Machine-learning estimates, not calculations

{"formula": "monoclinic ZrO2", "sg": "P21/c", "case": "one P atom in place of a host Zr atom as a nearest neighbour of the N-on-O substitution", "xc": "ML-predicted HSE06", "remark": "shallow levels aren't counted", "location of ε(+6/+5) above the valence band edge [eV]": 0.72}
{"formula": "bulk hexagonal BN", "case": "interstitial Cu next to interstitial Ni", "xc": "ML-estimated HSE06", "binding energy (positive if they attract) (Fermi level at the valence band's top) [eV]": -1.92}
{"formula": "4H-SiC", "case": "Ge on Si's site next to Te on C's site", "xc": "ML-estimated HSE06", "fixed-charge binding energy (q = +2) [eV]": -0.08}
{"formula": "HfZrO4", "sg": "Pc", "case": "K on Zr's site next to W on Zr's site, an ordered alloy", "xc": "ML-estimated HSE06", "remark": "shallow levels aren't counted", "-4/-5 ionization level above the VBM [eV]": 5.36}
{"formula": "B4 ZnO", "case": "P_Zn-Co_i complex", "xc": "ML-predicted HSE06", "remark": "shallow levels aren't counted", "+5/+4 ionization level above the VBM [eV]": 0.55}
{"formula": "diamond", "case": "Fe_i, q = +3", "xc": "estimated r2SCAN", "migration barrier [eV]": 1.94}
{"formula": "hexagonal GaN", "case": "Ni_Ga substitutional defect directly beside Cu on the Ga sublattice", "xc": "ML-HSE06", "fixed-charge binding energy for Cu_Ga(-2) + Ni_Ga(-1) → Cu_Ga–Ni_Ga(-3) [eV]": -0.78}
{"formula": "θ-Al2O3", "case": "F_O-Ni_Al complex", "xc": "surrogate HSE06", "stabilization energy of the pair in F_O(-1) + Ni_Al(-1) → F_O–Ni_Al(-2) [eV]": 1.64}
{"formula": "Si", "case": "vacancy-mediated Ag_Si (V_Si partner) carrying total charge +1, diamond-cubic", "xc": "ML-predicted r2SCAN", "migration barrier [eV]": 1.24}
{"formula": "wurtzite BeO", "case": "Ge_Be-Li_Be complex", "xc": "surrogate HSE06", "reaction energy gain for Ge_Be(-2) + Li_Be(-1) → Ge_Be–Li_Be(-3) [eV]": -0.86}
{"formula": "monoclinic Ga2O3", "case": "substitutional La on the Ga sublattice next to Ti in place of one Ga atom", "xc": "estimated HSE06", "pair binding energy (La_Ga(0) + Ti_Ga(+1) → La_Ga–Ti_Ga(+1)) [eV]": 0.2}
{"formula": "zinc-blende BAs", "case": "extra, interstitial iron atom beside a vacant arsenic site", "xc": "ML-predicted HSE06", "binding energy (positive if they attract) (v_As(-1) + Fe_i(0) → v_As–Fe_i(-1)) [eV]": 2.33}
{"formula": "zinc-blende CdTe", "case": "S on Te's site next to interstitial Be", "xc": "estimated HSE06", "binding energy in the neutral charge state [eV]": 0.42}
{"formula": "zinc-blende GaP", "case": "nearest-neighbour pair of Ag at a site normally held by Ga and a single K atom replacing Ga", "xc": "ML-estimated HSE06", "remark": "shallow levels aren't counted", "thermodynamic charge transition level (-1/-2) from the valence band [eV]": 0.82}
{"formula": "hexagonal La2O3", "case": "Sr-on-La substitution with the Fe_i defect as its nearest neighbour", "xc": "ML-predicted HSE06", "binding energy (Fermi level at mid-gap) [eV]": 0.33}
{"formula": "HfO2", "sg": "P21/c", "case": "Cr migration by the interstitial mechanism, monoclinic, charge +2", "xc": "ML-r2SCAN", "migration barrier [eV]": 2.89}
{"formula": "CuAu-type In0.5Ga0.5As", "case": "interstitial vanadium atom complexed with substitutional Ni on the In site, atomically ordered alloy", "xc": "surrogate hybrid DFT (HSE06)", "binding energy (positive if they attract) (Ni_In(-1) + vanadium_i(+1) → Ni_In–vanadium_i(0)) [eV]": 0.7}
{"formula": "zinc-blende ZnTe", "case": "Zr on Zn moving with a neighbouring V_Zn carrying total charge -2", "xc": "ML-estimated r2SCAN", "diffusion barrier [eV]": 1.54}
{"formula": "α-quartz SiO2", "case": "S-on-O substitution directly beside one Cr atom in an interstitial position", "xc": "surrogate HSE06", "energy lowering upon pairing, S_O(0) + Cr_i(+2) → S_O–Cr_i(+2) [eV]": 0.53}
{"formula": "cuprite Cu2O", "case": "nearest-neighbor pair of a K atom at an interstitial site and an Al atom occupying a Cu site", "xc": "estimated HSE06", "binding energy in the neutral charge state [eV]": 0.1}
{"formula": "InGaZnO4", "sg": "P2/m", "case": "Na substituting for In and one O atom in an interstitial position side by side, an ordered alloy", "xc": "surrogate HSE06", "stabilization energy of the pair in Na_In(-1) + O_i(+1) → Na_In–O_i(0) [eV]": 1.57}
{"formula": "zinc-blende AlAs", "case": "N on As's site next to Te on As's site", "xc": "ML-estimated HSE06", "binding energy (positive if they attract) (N_As(0) + Te_As(+1) + 2 e⁻ → N_As–Te_As(-1)) [eV]": 0.15}
{"formula": "wurtzite AlN", "sg": "P63mc", "case": "Ga on the Al sublattice and substitutional C on the Al site on neighbouring sites", "xc": "ML-estimated HSE06", "energy released by the reaction C_Al(+1) + Ga_Al(0) → C_Al–Ga_Al(+1) [eV]": 0.04}
{"formula": "zinc-blende GaAs", "case": "K interstitial beside an extra, interstitial C atom", "xc": "ML-estimated HSE06", "binding energy (positive if they attract) (between neutral defects) [eV]": 1.02}